Q: What does ML-r2SCAN give for Y2Pt4Si3 (I-4m2)?
A: The imaginary part of the dielectric constant due to interband transitions at 1.5 eV is 20.9.

Q: What does ML-r2SCAN+rVV10 give for Al4Sb3As (C2/m) (at 300 K)?
A: The polycrystalline lattice thermal conductivity (100 nm grain size) is 11.1 W/m-K.

Task: estimate the ML-r2SCAN result for LaHfAgAu (F-43m).
Answer: ε2 at 633 nm 12.0

Task: estimate the ML-r2SCAN result for Hf2NbSi2 (P4/mbm).
Answer: rms electron group velocity at EF 5.08 ×10⁵ m/s

Q: What does ML-r2SCAN give for La5MgAl9Mo8 (Amm2)?
A: The −ε′/ε″ (633 nm) is 0.04.

Task: estimate the ML-r2SCAN with HSE06 band edges result for the manganese vacancy (VMn) in MnSe2 (Pa-3) (under the most favorable growth conditions for the defect) (remark: further charges may be stable).
Answer: defect formation energy at the valence band maximum (q = -1) 1.52 eV

Task: estimate the ML-r2SCAN+U result for ZnCoP2O7 (P-1).
Answer: ∂Eg/∂p -2 meV/GPa

Q: What does ML-r2SCAN+rVV10 give for Sr6Ir2Ga (Pnc2)?
A: The imaginary part of the dielectric constant due to interband transitions at 5 eV is 3.05.